These calculated values have been blurred a little, so none is exact

When carbon substituting for boron paired with nitrogen in place of one boron atom in bulk hexagonal BN is calculated with approximate HSE06 (remark: some electrons of C_B–N_B(-2) may be the host's own; the host may rearrange around N_B(-1)), the fixed-charge binding energy (q = -2) is 1.95 eV.

We ran approximate HSE06 on a tin atom occupying a hafnium site next to substitutional zirconium on the hafnium sublattice in monoclinic HfO2 and found that its binding energy (positive if they attract) (Sn_Hf(0) + Zr_Hf(0) → Sn_Hf–Zr_Hf(0)) is -0.12 eV.

We ran approximate HSE06 on a V_Sc vacancy in bixbyite Sc2O3 (remark: the host may rearrange around v_Sc(+1)) and found that its position of the +1/0 level above the VBM is 1 eV.

When germanium at a lanthanum site beside aluminum at a lanthanum site in hexagonal La2O3 is calculated with approximate HSE06, the ε(-1/-3) − E_V is 4.34 eV.

We ran approximate HSE06 on Si at a site normally held by Ga paired with the O_P substitutional defect at nearest-neighbour distance in zinc-blende GaP (remark: O_P–Si_Ga(-2) has rearranged away from the named sites) and found that its thermodynamic charge transition level (0/-2) from the valence band is 2.36 eV.

When Cl migration by the vacancy mechanism in GeO2 (P3121) (α-quartz, on O's site, paired with a vacancy of O, charge +1) is calculated with approximate r2SCAN, the migration barrier (along [0 0 1]) is 3.68 eV.

We ran approximate HSE06 on Ni_i with charge +2 in rutile SnO2 (unpaired electrons: 2) (remark: By the program's test, r2SCAN's top is a crossing of two electronic states, and not a smooth saddle) and found that its migration barrier (along [0 0 1]) is 0.9 eV.

When Ga at a site normally held by Si directly beside Cl on the C sublattice in 4H-SiC is calculated with approximate HSE06, the ε(-1/-2) measured down from the conduction band edge is -0.08 eV.

We ran approximate r2SCAN on the Cu_Al-V_Al pair in Al (Fm-3m) (fcc) and found that its migration barrier (in all three dimensions) is 0.85 eV.

We ran approximate HSE06 on C substituting for Ga immediately neighbouring the Si-on-Ga substitution in hexagonal GaN and found that its binding energy (positive if they attract) (C_Ga(+1) + Si_Ga(+1) → C_Ga–Si_Ga(+2)) is 0.06 eV.

We ran approximate HSE06 on a complex of carbon at an arsenic site and a V_B vacancy in cubic BAs and found that its association energy for C_As(-1) + v_B(0) → C_As–v_B(-1) is 0.27 eV.

We ran approximate HSE06 on an indium atom occupying a zinc site beside substitutional gallium on the zinc sublattice in wurtzite ZnO (P63mc) and found that its binding energy (positive if they attract) (Ga_Zn(+1) + In_Zn(+1) → Ga_Zn–In_Zn(+2)) is -0.67 eV.

When interstitial N diffusion in MoS2 (P63/mmc) (bulk 2H, charge 0, unpaired electrons: 1) is calculated with approximate HSE06, the long-range migration barrier (within the (0 0 1) plane) is 2.4 eV.

We ran approximate HSE06 on a nearest-neighbor pair of Se on the As site and substitutional Cu on the Ga sublattice in zinc-blende GaAs and found that its binding energy (positive if they attract) (Fermi level at the valence band's top) is 0.41 eV.

When N occupying one O site next to an empty O lattice site in ZrSiO4 (I41/amd) is calculated with approximate HSE06 (remark: N_O–v_O(+1) has rearranged away from the named sites), the binding energy evaluated at mid-gap is 1.2 eV.

When a complex of C at an O site and a H interstitial in m-ZrO2 is calculated with approximate HSE06, the binding energy in the neutral charge state is 3.42 eV.

When the V_O defect and a vacancy on the Be sublattice side by side in wurtzite BeO (P63mc) is calculated with approximate HSE06, the ε(+1/0) referenced to the valence band edge is 1.47 eV.

We ran approximate HSE06 on a complex of Al occupying one Ga site and an interstitial F atom at nearest-neighbour separation in InGaZnO4 (P2/m) (an ordered alloy) (remark: Al_Ga–F_i can rearrange into a lower defect; F_i can rearrange into a lower defect) and found that its reaction energy gain for Al_Ga(0) + F_i(+2) → Al_Ga–F_i(+2) is 0.39 eV.

We ran approximate HSE06 on magnesium substituting for copper in cuprite Cu2O (remark: the host may rearrange around Mg_Cu(-1)) and found that its 0/-1 ionization level above the VBM is 1.91 eV.

We ran approximate HSE06 on the nearest-neighbour pair of Zn substituting for Ga and a single Ga vacancy in zinc-blende GaSb (F-43m) (remark: the host may rearrange around Zn_Ga–v_Ga(0)) and found that its binding energy for all-neutral constituents is -0.15 eV.

We ran approximate r2SCAN on Ru on interstitial sites in the +2 charge state in α-Al2O3 (remark: At the highest saddle the closed shell isn't the lowest electronic state) and found that its migration barrier (along [0 0 1]) is 4.72 eV.

We ran approximate r2SCAN on diffusing Co interstitials with charge 0 in bulk 2H-WS2 (unpaired electrons: 1) and found that its long-range migration barrier (within the (0 0 1) plane) is 0.46 eV.

We ran approximate HSE06 on In-site Ge with an adjacent In vacancy in charge state -2 in In2O3 (bixbyite) and found that its kinetic barrier to long-range diffusion (in all three dimensions) is 2.21 eV.

When a complex of substitutional Si on the Hf site and Sc at a site normally held by Hf at nearest-neighbour separation in Hf0.5Zr0.5O2 in hafnia's polar orthorhombic form, with Hf and Zr in alternate (001) planes is calculated with approximate HSE06 (remark: some electrons of Sc_Hf–Si_Hf(-2) may be the host's own), the binding energy (positive if they attract) (Sc_Hf(-1) + Si_Hf(-1) → Sc_Hf–Si_Hf(-2)) is -0.14 eV.

When interstitially diffusing Ta carrying total charge +1 in Ge (diamond-cubic, unpaired electrons: 2) is calculated with approximate HSE06, the long-range migration barrier (in all three dimensions) is 1.26 eV.

When the F_O–V_O complex in the +3 charge state in rutile TiO2 is calculated with approximate r2SCAN (remark: The guest and the vacancy have formal charges of one sign, so they may repel, and be kept together only by the definition), the migration barrier (in all three dimensions) is 1.42 eV.

When the nearest-neighbour configuration of substitutional C on the O site and one C atom in place of a host O atom in beta-Ga2O3 is calculated with approximate HSE06, the binding energy when E_F lies at mid-gap is 2.09 eV.

When interstitial O beside substitutional Sb on the Si sublattice in zinc-blende SiGe (an ordered alloy) is calculated with approximate HSE06, the ε(+1/-1) referenced to the valence band edge is 1.16 eV.

We ran approximate HSE06 on Ge occupying one Si site and interstitial N on neighbouring sites in silicon and found that its binding energy of the pair in charge state 0 is 0.11 eV.

We ran approximate r2SCAN on Fe interstitial with charge +3 in Y2O3 (Ia-3) (bixbyite, unpaired electrons: 5) and found that its migration energy (in all three dimensions) is 1.07 eV.

We ran approximate HSE06 on a complex of the O interstitial and O at an interstitial site at nearest-neighbour separation in alpha-quartz SiO2 (P3221) (remark: O_i–O_i(-3) is lower with its parts further apart; O_i–O_i(-3) may not be converged) and found that its transition level below conduction band (-2/-3) is 1.12 eV.

When the P_Si substitutional defect and the P-on-Si substitution on neighbouring sites in zircon-type HfSiO4 is calculated with approximate HSE06 (remark: some electrons of P_Si–P_Si(-4) may be the host's own; P_Si–P_Si(-4) may not be converged; some electrons of P_Si–P_Si(-6) may be the host's own; P_Si–P_Si(-6) may not be converged; the host may rearrange around P_Si–P_Si(-6)), the thermodynamic charge transition level (-4/-6) from the valence band is 6.66 eV.